Machine-learning estimates, not calculations

## Pbcn Mo$_{2}$C(111) grown on Fm$\bar{3}$m TiC(100)
ML-predicted r2SCAN+rVV10 results
ideal work of separation (W$_{sep}$): 3.7 J/m2

## P6/mmm YbSi$_{2}$(11$\bar{2}$0) grown on Cmc2$_{1}$ Cs$_{2}$S$_{3}$(110)
ML-predicted r2SCAN+rVV10 results
remark: this method failed a lab check: work of separation
ideal work of separation (W$_{sep}$): 0.6 J/m2

## Pm$\bar{3}$m CsPbCl$_{3}$(110) grown on Pnma CaTiO$_{3}$(010)
ML-predicted r2SCAN+rVV10 results
ideal work of separation (W$_{sep}$): 0.5 J/m2

## La(111) on Na2O(111) (antifluorite structure)
ML-predicted r2SCAN+rVV10 results
remark: this method failed a lab check: a work of adhesion's change between two substrates
separation work: 0.9 J/m2

## P6$_{3}$/mmc BaAgP(10$\bar{1}$2) grown on P2$_{1}$2$_{1}$2$_{1}$ Ag$_{2}$SiO$_{3}$(011)
ML-predicted r2SCAN+rVV10 results
ideal work of separation (W$_{sep}$): 2.1 J/m2

## Pm$\bar{3}$m NiAl(110) grown on P$\bar{3}$m1 TiTe$_{2}$(0001)
ML-predicted r2SCAN+rVV10 results
ideal work of separation (W$_{sep}$): 0.8 J/m2

## Na(110) on NbN(110) (rock salt structure)
ML-predicted r2SCAN+rVV10 results
remark: this method has passed no lab check, and failed one on pairs that react
separation work: 1.6 J/m2

## Fm$\bar{3}$m Pt(111) grown on Fm$\bar{3}$m NiSi$_{2}$(110)
ML-predicted r2SCAN+rVV10 results
ideal work of separation (W$_{sep}$): 3.9 J/m2

## F$\bar{4}$3m ZnTe(111)B grown on F$\bar{4}$3m CuI(111)B
ML-predicted r2SCAN+rVV10 results
ideal work of separation (W$_{sep}$): 0.3 J/m2

## TiAl(101) on NiGe(011) (MnP structure)
ML-predicted r2SCAN+rVV10 results
remark: this method has passed no lab check, and failed one on pairs that react
separation work: 2.6 J/m2

## P6/mmm MgB2(0001) on P-31c Ti3O(10-11)
ML-predicted r2SCAN+rVV10 results
ideal work of separation (W$_{sep}$): 7.3 J/m2

## P6/mmm LaCu$_{2}$(0001) grown on P$\bar{6}$m2 WN(0001)
ML-predicted r2SCAN+rVV10 results
ideal work of separation (W$_{sep}$): 4.7 J/m2

## Pm$\bar{3}$m ScPt$_{3}$(111) grown on P6$_{3}$/mmc GaSe(0001)
ML-predicted r2SCAN+rVV10 results
remark: this method failed a lab check: work of separation
ideal work of separation (W$_{sep}$): 0.9 J/m2

## Mo-terminated MoB$_{2}$(0001) (rhombohedral MoB$_{2}$ type)–TiN(001) interface
ML-predicted r2SCAN+rVV10 results
remark: this method has passed no lab check, and failed one on pairs that react
separation work: 2.8 J/m2

## Pm-3n Nb3Sn(110) on F-43m GaP(110)
ML-predicted r2SCAN+rVV10 results
remark: this method failed a lab check: work of separation
ideal work of separation (W$_{sep}$): 3.5 J/m2

## Im$\bar{3}$m Ta(110) grown on I4/mcm CoSn$_{2}$(110)
ML-predicted r2SCAN+rVV10 results
ideal work of separation (W$_{sep}$): 3.3 J/m2

## P6$_{3}$/mmc Be(10$\bar{1}$0) grown on P$\bar{4}$m2 AlGaAs$_{2}$(100) [zincblende (110)]
ML-predicted r2SCAN+rVV10 results
remark: this method failed a lab check: work of separation
ideal work of separation (W$_{sep}$): 1.5 J/m2

## Pm-3m MgAg(111) on P63mc PbI2(0001)
ML-predicted r2SCAN+rVV10 results
remark: this method failed a lab check: work of separation
ideal work of separation (W$_{sep}$): 0.3 J/m2

## Im$\bar{3}$m W(110) grown on F$\bar{4}$3m BeS(110)
ML-predicted r2SCAN+rVV10 results
remark: this method failed a lab check: work of separation
ideal work of separation (W$_{sep}$): 1.8 J/m2

## Fe(110) on Sr-ended SrHfO3(101) (orthorhombic perovskite structure)
ML-predicted r2SCAN+rVV10 results
remark: this method failed a lab check: a work of adhesion's change between two substrates
separation work: 1.2 J/m2

## P6$_{3}$/mmc K$_{3}$As(0001) grown on Pnna SnWO$_{4}$(010)
ML-predicted r2SCAN+rVV10 results
ideal work of separation (W$_{sep}$): 1.2 J/m2

## Fm$\bar{3}$m PaAs(100) grown on Pm$\bar{3}$m CuAu$_{3}$(100)
ML-predicted r2SCAN+rVV10 results
ideal work of separation (W$_{sep}$): 2.3 J/m2

## I$\bar{4}$2d CuGaSe$_{2}$(110) grown on I$\bar{4}$2d MgSiAs$_{2}$(110)
ML-predicted r2SCAN+rVV10 results
ideal work of separation (W$_{sep}$): 0.7 J/m2

## La$_{2}$SiO$_{5}$(100) (X1 oxyorthosilicate type)–Sr(111) interface
ML-predicted r2SCAN+rVV10 results
remark: this method failed a lab check: a work of adhesion's change between two substrates
separation work: 0.8 J/m2

## P4/mmm CuAu(110) on Pna21 ZnGeN2(100)
ML-predicted r2SCAN+rVV10 results
remark: this method failed a lab check: work of separation
ideal work of separation (W$_{sep}$): 2 J/m2

## Fm-3m CoSi2(111) on P4/mbm Nb3B2(110)
ML-predicted r2SCAN+rVV10 results
ideal work of separation (W$_{sep}$): 4.1 J/m2

## I4/mmm ZrH$_{2}$(101) grown on Fm$\bar{3}$m Co$_{2}$MnGe(110)
ML-predicted r2SCAN+rVV10 results
ideal work of separation (W$_{sep}$): 2.8 J/m2

## Fe(110) on Ta2C(0001) (anti-CdI2 structure)
ML-predicted r2SCAN+rVV10 results
remark: this method has passed no lab check, and failed one on pairs that react
separation work: 5.5 J/m2

## Pnma MoGe$_{2}$(001) grown on Im$\bar{3}$m Na(100)
ML-predicted r2SCAN+rVV10 results
ideal work of separation (W$_{sep}$): 1.6 J/m2

## I4/mmm OsAl$_{2}$(001) grown on I4/mmm Ca$_{4}$As$_{2}$O(001)
ML-predicted r2SCAN+rVV10 results
ideal work of separation (W$_{sep}$): 1.1 J/m2

## CaMoO$_{4}$(112) (scheelite type)–Cd(0001) interface
ML-predicted r2SCAN+rVV10 results
remark: this method failed a lab check: a work of adhesion's change between two substrates
separation work: 0.4 J/m2

## I4$_{1}$/amd WB(001) grown on P6$_{3}$/mmc AuSn(10$\bar{1}$1)
ML-predicted r2SCAN+rVV10 results
ideal work of separation (W$_{sep}$): 2.1 J/m2